Output of a DFT surrogate for known or invented materials (not first-principles results):

ML-r2SCAN meta-GGA run on RbPaO(P2O7) (space group P2_1/c) finished: rigidity modulus = 19.2 GPa
ML-r2SCAN meta-GGA run on PdCrTe3 (space group Cmc21) finished: rigidity modulus = 17.3 GPa
ML-r2SCAN meta-GGA run on RbSnF3 (space group P2_1/c) finished: rigidity modulus = 8.0 GPa
ML-r2SCAN meta-GGA run on YSn2Cd2 (space group C2/m) finished: rigidity modulus = 21.6 GPa